Estimates for ideal, clean interfaces

We ran ML-estimated r2SCAN+rVV10 on Fm-3m Cu(111) on Immm V3B4(001) and found that its work of separation is 3.76 J/m².
When RbHoO2(0001) [R-3m] with a Pd3P2S8(0001) [P-3m1] overlayer is calculated with ML-estimated r2SCAN+rVV10, the work of separation is 0.5 J/m².
When La(0001) [P6_3/mmc] with a Hf(10-10) [P6_3/mmc] overlayer is calculated with ML-estimated r2SCAN+rVV10, the work of separation is 2.63 J/m².
We ran ML-estimated r2SCAN+rVV10 on C2/c Nb2O5(001) on C2/m MgV2O6(10-1) and found that its work of separation is 0.7 J/m².
We ran ML-estimated r2SCAN+rVV10 on LiI(110) [Fm-3m] with an AgLaOS(102) [P4/nmm] overlayer and found that its work of separation is 0.68 J/m².
When AlP(100) [F-43m] with an AlAs(100) [F-43m] overlayer is calculated with ML-estimated r2SCAN+rVV10, the work of separation is 2.86 J/m².
When K2S(110) [Fm-3m] with a ZnS(110) [F-43m] overlayer is calculated with ML-estimated r2SCAN+rVV10, the work of separation is 0.7 J/m².
When Ta2N(10-10) [P-31m] with a Hf3Ge2(100) [P4/mbm] overlayer is calculated with ML-estimated r2SCAN+rVV10, the work of separation is 4.63 J/m².
We ran ML-estimated r2SCAN+rVV10 on Nb5Si3(110) [I4/mcm] with a CoSi(110) [P2_13] overlayer and found that its work of separation is 3.66 J/m².
We ran ML-estimated r2SCAN+rVV10 on TeO2(110) [P4_12_12] with an YTaO4(010) [P2/c] overlayer and found that its work of separation is 0.69 J/m².
When FeRh(100) [Pm-3m] with an Y2BiO2(001) [I4/mmm] overlayer is calculated with ML-estimated r2SCAN+rVV10, the work of separation is 2.75 J/m².
When Te4O9(0001) [R-3] with a NbN(100) [Fm-3m] overlayer is calculated with ML-estimated r2SCAN+rVV10 (remark: this method failed a lab check: work of separation), the work of separation is 1.56 J/m².
We ran ML-estimated r2SCAN+rVV10 on Cu2CdSnS4(001) [I-42m] with a ScRh3(110) [Pm-3m] overlayer (remark: this method failed a lab check: work of separation) and found that its work of separation is 2.22 J/m².
When the Cr(110)/VSi2(11−21) (C40 structure) interface is calculated with ML-estimated r2SCAN+rVV10 (remark: this method has passed no lab check, and failed one on pairs that react), the work of separation is 4.19 J/m².
We ran ML-estimated r2SCAN+rVV10 on P63/mmc Pt2Si3(0001) on P-4m2 InGaP2(100) [zincblende (110)] (remark: this method failed a lab check: work of separation) and found that its work of separation is 1.29 J/m².
We ran ML-estimated r2SCAN+rVV10 on SmRh(111) [Pm-3m] with a Pm(0001) [P6_3/mmc] overlayer and found that its work of separation is 2.9 J/m².
When LaFeO3(110) [Pnma] with a CoSn2(100) [I4/mcm] overlayer is calculated with ML-estimated r2SCAN+rVV10 (remark: this method failed a lab check: work of separation), the work of separation is 0.97 J/m².
We ran ML-estimated r2SCAN+rVV10 on Te2O5(001) [P2_1] with a KAgO(110) [I4/mmm] overlayer and found that its work of separation is 0.44 J/m².
We ran ML-estimated r2SCAN+rVV10 on Tc(0001) [P6_3/mmc] with a TaAs2(20-1) [C2/m] overlayer and found that its work of separation is 3.21 J/m².
We ran ML-estimated r2SCAN+rVV10 on YN(100) [Fm-3m] with a TiSi(110) [Pnma] overlayer (remark: this method failed a lab check: work of separation) and found that its work of separation is 1.4 J/m².
We ran ML-estimated r2SCAN+rVV10 on Ge2ON2(100) [Cmc2_1] with an InF3(11-20) [R-3c] overlayer and found that its work of separation is 2.39 J/m².
When RbLuO2(0001) [R-3m] with a K3P(10-10) [P6_3/mmc] overlayer is calculated with ML-estimated r2SCAN+rVV10, the work of separation is 0.5 J/m².
We ran ML-estimated r2SCAN+rVV10 on K(110) on K-ended KMgF3(001) (cubic perovskite structure) (remark: this method failed a lab check: a work of adhesion's change between two substrates) and found that its work of separation is 0.18 J/m².
When ZrO2(101) [P4_2/nmc] with a Nb6C5(11-1) [C2/m] overlayer is calculated with ML-estimated r2SCAN+rVV10 (remark: this method failed a lab check: work of separation), the work of separation is 2 J/m².
When NdB6(111) [Pm-3m] with an YPt3(110) [Pm-3m] overlayer is calculated with ML-estimated r2SCAN+rVV10, the work of separation is 3.15 J/m².
When the Fe(110)/Sc2Si2O7(110) (thortveitite structure) interface is calculated with ML-estimated r2SCAN+rVV10 (remark: this method failed a lab check: a work of adhesion's change between two substrates), the work of separation is 1.22 J/m².
When Zr3Te(101) [I-4] with a Tb(0001) [P6_3/mmc] overlayer is calculated with ML-estimated r2SCAN+rVV10, the work of separation is 2.32 J/m².
We ran ML-estimated r2SCAN+rVV10 on ZrRu(100) [Pm-3m] with a RuO2(100) [P4_2/mnm] overlayer and found that its work of separation is 5.31 J/m².
When Pmmn RuB2(110) on Pnma Sr2Sn(001) is calculated with ML-estimated r2SCAN+rVV10 (remark: this method failed a lab check: work of separation), the work of separation is 1.86 J/m².
We ran ML-estimated r2SCAN+rVV10 on AlSb(111)A [F-43m] with an Y5Si3(0001) [P6_3/mcm] overlayer (remark: this method failed a lab check: work of separation) and found that its work of separation is 2.19 J/m².
We ran ML-estimated r2SCAN+rVV10 on KBr(110) [Fm-3m] with a GaBO3(10-11) [R-3c] overlayer and found that its work of separation is 0.44 J/m².
We ran ML-estimated r2SCAN+rVV10 on I4/mmm Gd2BiO2(001) on Fm-3m Ac(110) and found that its work of separation is 2.57 J/m².